Within ML-RPBE, a (100)-oriented monoclinic CsScGeSe<sub>3</sub> surface [P2<sub>1</sub>/m, No. 11] is found to have an adsorption energy of H by RPBE of 1.02 eV.
Within ML-DFT (r2SCAN), triclinic HfGeAs<sub>4</sub>P<sub>4</sub>Se<sub>24</sub> [P-1, No. 2] (300 K) is found to have an isotopically pure lattice thermal conductivity of 0.49 W/(m K).
Within ML-DFT (r2SCAN), a (112)-oriented monoclinic Rh<sub>5</sub>Ir<sub>2</sub> surface [C2/m, No. 12] is found to have a work function of 5.29 eV.
the Nb<sub>4</sub>N<sub>5</sub>/GaN(10-10) interface was studied in ML-DFT (r2SCAN), where its interface energy equals 1.60 J/m².
Within ML-r2SCAN+rVV10, a WTe<sub>2</sub>(001) [Pmn2<sub>1</sub>]/Ni(100) [Fm-3m] stack (remark: this method failed a lab check) is found to have a work of separation of 1.55 J/m².
monoclinic MgIn<sub>2</sub>SbAsSe<sub>4</sub> [P2<sub>1</sub>/c, No. 14] was studied in ML-vdW-DF3-opt2, where its estimated band gap equals 0.59 eV.
Within ML-r2SCAN with HSE06 band edges, the ScPt/AlGaAs<sub>2</sub>(001) interface (remark: this method failed a lab check) is found to have an electron barrier of 0.68 eV.
Within ML-DFT (r2SCAN), orthorhombic Sc<sub>3</sub>FeAg [Fmmm, No. 69] is found to have a plasma frequency of 2.45 eV.
a (010)-oriented triclinic LaGdO<sub>2</sub>F<sub>2</sub> surface [P1, No. 1] (from the bulk band edges) was studied in ML-DFT (r2SCAN), where its ionization potential equals 6.18 eV.
Within ML-r2SCAN+rVV10 with HSE06 band edges, La<sub>2</sub>O<sub>2</sub>S(0001) [P-3m1] deposited on InGa<sub>3</sub>N<sub>4</sub>(010) [Cm] [wurtzite (11-20)] is found to have a valence offset (film less substrate) of -0.83 eV.
Within ML-DFT (r2SCAN), a (111)-oriented cubic MgSn<sub>3</sub>O<sub>4</sub> surface [Fm-3m, No. 225] is found to have an ionization potential of 4.59 eV.
Cmcm Hf3AlN(010) on P42/mnm TiO2(100) was studied in ML-r2SCAN+rVV10 with HSE06 band edges (remark: this method failed a lab check), where its electron barrier equals 0.44 eV.
Dilute-limit Ru incorporation in cubic Ge (germanium) [Im-3m, No. 229] was studied in ML-DFT (r2SCAN), where its heat of solution from its element equals 0.33 eV.
The (010) surface of PdGeAs2 [Pna21] was studied in ML-r2SCAN+rVV10, where its surface energy equals 0.85 J/m2.
TaON glass (31.4 at.% Ta, 48.7 at.% O and 19.9 at.% N) was studied in ML-r2SCAN+rVV10 (remark: a learned potential made the glass), where its Young's modulus equals 125 GPa.
Within ML-r2SCAN+rVV10 with HSE06 band edges, a film of Ir(111) [Fm-3m] on BeSiN<sub>2</sub>(010) [Pna2<sub>1</sub>] (remark: this method failed a lab check) is found to have an electron barrier of 3.79 eV.
Within ML-r2SCAN+rVV10 with HSE06 band edges, SrO<sub>2</sub>(001) [I4/mmm] deposited on PbTi<sub>3</sub>O<sub>7</sub>(001) [P2<sub>1</sub>/m] is found to have a valence offset (film less substrate) of 0.00 eV.
Within ML-DFT (r2SCAN), a (02-21)-oriented trigonal Cr<sub>3</sub>CuNi<sub>10</sub>Ir<sub>2</sub> surface [P3m1, No. 156] is found to have a work function of 4.79 eV.
orthorhombic In<sub>8</sub>SiGe<sub>3</sub>Te<sub>4</sub> [Pmmm, No. 47] was studied in ML-DFT (r2SCAN), where its electronic permittivity by r2SCAN equals 14.7.
Within ML-DFT (r2SCAN), VSn2 on GaP(001) is found to have an interface energy of 0.84 J/m².
tetragonal Zr<sub>15</sub>GeO<sub>32</sub> [I-42m, No. 121] was studied in ML-DD-RSH-CAM, where its estimated band gap equals 6.66 eV.
Within ML-RPBE, the (0001) face of rhombohedral Cr<sub>2</sub>Te<sub>3</sub> (chromium(III) telluride) [R-3m, No. 166] is found to have an adsorption energy of OH by RPBE of 1.35 eV.
Within ML-r2SCAN+rVV10, a ThN(111) [Fm-3m]/Mo<sub>2</sub>B(001) [I4/mcm] stack (remark: this method failed a lab check) is found to have a work of separation of 4.02 J/m².
Within ML-r2SCAN+rVV10, NaNd5Se8 [I-4] is found to have a formation energy of -2.17 eV/atom.